Q: What does ML-r2SCAN give for Y2C2Te [F222]?
A: The interband contribution to ε_2 at 1.25 eV is 12.6.

Q: What does ML-r2SCAN give for BaZn4 [C2/m]?
A: The interband contribution to ε_2 at 1.25 eV is 29.4.

Task: estimate the ML-r2SCAN+rVV10 result for Ca2SnSb6 [C2/m].
Answer: interband contribution to ε_2 at 1.25 eV 34.6

Q: What does ML-r2SCAN give for Ge3Pd2Al7 [Pca21]?
A: The interband contribution to ε_2 at 1.25 eV is 39.9.

Task: estimate the ML-r2SCAN result for ZnSc5Rh6 [Immm].
Answer: interband contribution to ε_2 at 1.25 eV 31.3

Task: estimate the ML-r2SCAN result for NiHg6 [Cmcm].
Answer: interband contribution to ε_2 at 1.25 eV 34.3

Q: What does ML-r2SCAN give for Mg17CuAl11 [Cm]?
A: The interband contribution to ε_2 at 1.25 eV is 63.

Q: What does ML-r2SCAN give for TaMn14GaNi3Pt15 [P-1]?
A: The interband contribution to ε_2 at 1.25 eV is 35.2.

Q: What does ML-r2SCAN give for Cu2Rh24W [P4/m]?
A: The interband contribution to ε_2 at 1.25 eV is 66.

Q: What does ML-r2SCAN give for ZrNbN2 [I41/amd]?
A: The interband contribution to ε_2 at 1.25 eV is 16.8.

Task: estimate the ML-r2SCAN result for InNi4Pt8 [I4/mmm].
Answer: interband contribution to ε_2 at 1.25 eV 41.7

Task: estimate the ML-r2SCAN result for BaY2Th5Ga2Pd2 [P4mm].
Answer: interband contribution to ε_2 at 1.25 eV 38.7

Q: What does ML-r2SCAN give for Ti5Rh4Ir [P4/mmm]?
A: The interband contribution to ε_2 at 1.25 eV is 23.0.

Task: estimate the ML-r2SCAN result for Ga2YIr4Al3 [P-4m2].
Answer: interband contribution to ε_2 at 1.25 eV 22.4

Task: estimate the ML-r2SCAN result for BaY2Pt7P2 [R-3m].
Answer: interband contribution to ε_2 at 1.25 eV 30.6

Task: estimate the ML-r2SCAN+rVV10 result for Sr6RhAu [C2/m].
Answer: interband contribution to ε_2 at 1.25 eV 18.3